# Machine-learning estimates (not simulated directly)

Calculations on BaCoTeO6 in P312 with ML-r²SCAN, without spin-orbit coupling, over all directions yield an electron band mass of 11 m₀.
Calculations on ordered Sn0.5Ge0.5S2 in Pban with ML-r²SCAN+rVV10 yield an electron band mass of 0.5 m₀.
Calculations on Be4P2Te in P3m1 with ML-r²SCAN+rVV10 yield an electron band mass of 0.4 m₀.
Calculations on ZnGeOSe in P21/c with ML-r2SCAN meta-GGA yield an electron band mass of 0.6 m₀.
Calculations on C3H9F2CuPO2 in P21/c with ML-r²SCAN+rVV10 yield an electron band mass of 19 m₀.
Calculations on Rb4Li3Ti2FeO9 in P21/c with ML-r2SCAN meta-GGA yield an electron band mass of 36 m₀.
With ML-r²SCAN+rVV10, we obtain for C22H25NO5S in P1 an electron band mass of 10 m₀.
Calculations on AlNb4Te4Se4 in F-43m with ML-r²SCAN+rVV10 yield an electron band mass of 3 m₀.
Calculations on C8H6Cu2I2In2 in P2/c with ML-r²SCAN+rVV10 yield an electron band mass of 0.8 m₀.
With ML-r2SCAN meta-GGA, we obtain for scheelite-type potassium tetraoxorhenate(VII) an electron band mass of 3 m₀.
With ML-r2SCAN meta-GGA, we obtain for HgGa4Sb4Te in Cm an electron band mass of 0.05 m₀.
Calculations on K3Y3US8 in R-3m with ML-r²SCAN+rVV10 yield an electron band mass of 4 m₀.
Calculations on C10H16Na2I4N4 in P21/c with ML-r²SCAN+rVV10 yield an electron band mass of 5 m₀.
Calculations on Tl2GeSe2Te in C2/m with ML-r²SCAN+rVV10 yield an electron band mass of 0.5 m₀.
With ML-r²SCAN+rVV10, we obtain for YZnSbS in R-3m an electron band mass of 0.4 m₀.
With ML-r²SCAN, without spin-orbit coupling, over all directions, we obtain for Ga7S10 in R32 an electron band mass of 1.0 m₀.